Estimates for ideal, clean interfaces

- HfSi(111)/Bi(0001) interface: estimated r²SCAN+rVV10 (remark: this method has passed no lab check, and failed one on pairs that react) interfacial work of separation 0.91 J m⁻²
- Y(0001) on TaN-ended TaN(0001) (ε-TaN structure): estimated r²SCAN+rVV10 (remark: this method has passed no lab check, and failed one on pairs that react) interfacial work of separation 4.23 J m⁻²
- KF(100) on top of Ba2ZnN2(001): estimated r²SCAN+rVV10 interfacial work of separation 0.4 J m⁻²
- NdPt2(100) on top of ZnO(10-10): estimated r²SCAN+rVV10 (remark: this method failed a lab check: work of separation) interfacial work of separation 2.43 J m⁻²
- Sr3P2O8(0001) on top of CuBSe2(103): estimated r²SCAN+rVV10 interfacial work of separation 0.51 J m⁻²
- MoP(10-10) on top of Ti4O5(100): estimated r²SCAN+rVV10 interfacial work of separation 2.73 J m⁻²
- VNi3(101) on top of InS(100): estimated r²SCAN+rVV10 (remark: this method failed a lab check: work of separation) interfacial work of separation 2.86 J m⁻²
- Pm-3m TaIr3(110) on Fd-3m Si(111): estimated r²SCAN+rVV10 (remark: this method failed a lab check: work of separation) interfacial work of separation 4.63 J m⁻²
- P4132 Nb3Al2C(100) on Pm-3m K3AuO(100): estimated r²SCAN+rVV10 (remark: this method failed a lab check: work of separation) interfacial work of separation 1.12 J m⁻²
- RhTe(10-11) on top of Ta2Se3(10-1): estimated r²SCAN+rVV10 interfacial work of separation 0.72 J m⁻²
- Mo(111) on top of CuPN2(100): estimated r²SCAN+rVV10 (remark: this method failed a lab check: work of separation) interfacial work of separation 4.16 J m⁻²
- Fm-3m Al(100) on Fm-3m SrSe(100): estimated r²SCAN+rVV10 (remark: this method failed a lab check: work of separation) interfacial work of separation 0.54 J m⁻²
- HfTe2(0001) on top of rhombohedral Al2O3(01-12): estimated r²SCAN+rVV10 (remark: this method failed a lab check: work of separation) interfacial work of separation 0.4 J m⁻²
- C2/m TiO(20-1) on P63/mmc Tm(0001): estimated r²SCAN+rVV10 interfacial work of separation 2.75 J m⁻²
- PtSb(10-10) on top of ZnSiAs2(110): estimated r²SCAN+rVV10 (remark: this method failed a lab check: work of separation) interfacial work of separation 1.31 J m⁻²
- Hf(0001) on top of YPO4(110): estimated r²SCAN+rVV10 (remark: this method failed a lab check: work of separation) interfacial work of separation 1.52 J m⁻²
- I4/mcm CoSn2(101) on Fm-3m Pb(110): estimated r²SCAN+rVV10 interfacial work of separation 1.14 J m⁻²
- Ta2AlC(0001) on top of HfSe3(001): estimated r²SCAN+rVV10 (remark: this method failed a lab check: work of separation) interfacial work of separation 2.87 J m⁻²
- Pm-3m TiTc(100) on I4/mcm Hf2Si(001): estimated r²SCAN+rVV10 interfacial work of separation 5.09 J m⁻²
- P21 HfZrO4(001) [ferroelectric hafnia (100)] on I41/a CaZnF4(001): estimated r²SCAN+rVV10 interfacial work of separation 2.19 J m⁻²
- F-43m TiNiSn(100) on R-3m CuAlO2(01-12): estimated r²SCAN+rVV10 interfacial work of separation 1.21 J m⁻²
- Pbcn FeAl3Si2(001) on P4/nmm SrHBr(001): estimated r²SCAN+rVV10 (remark: this method failed a lab check: work of separation) interfacial work of separation 0.32 J m⁻²
- ZrH2(101) on top of SiO2(001) [I-42d]: estimated r²SCAN+rVV10 (remark: this method failed a lab check: work of separation) interfacial work of separation 1.84 J m⁻²
- YB6(111)/Ce(001) interface: estimated r²SCAN+rVV10 (remark: this method has passed no lab check, and failed one on pairs that react) interfacial work of separation 2.36 J m⁻²
- Os(10-11) on top of Ni(100): estimated r²SCAN+rVV10 interfacial work of separation 5.22 J m⁻²
- Ba2Nb5O9(001) on top of NdMg2(100): estimated r²SCAN+rVV10 interfacial work of separation 2.17 J m⁻²
- NbAs(101) on top of TmNiSb(110): estimated r²SCAN+rVV10 (remark: this method failed a lab check: work of separation) interfacial work of separation 2.61 J m⁻²
- Pm-3m VIr3(100) on Fm-3m Pt(111): estimated r²SCAN+rVV10 interfacial work of separation 5.72 J m⁻²
- CaO(100) on top of Bi2GeO5(100): estimated r²SCAN+rVV10 interfacial work of separation 1.16 J m⁻²
- Ru(10-10) on top of BiInO3(110): estimated r²SCAN+rVV10 (remark: this method failed a lab check: work of separation) interfacial work of separation 1.74 J m⁻²
- NiSb(10-11) on top of CaS(100): estimated r²SCAN+rVV10 (remark: this method failed a lab check: work of separation) interfacial work of separation 1.02 J m⁻²
- C2/m TiO(201) on F-43m InAs(110): estimated r²SCAN+rVV10 (remark: this method failed a lab check: work of separation) interfacial work of separation 1.61 J m⁻²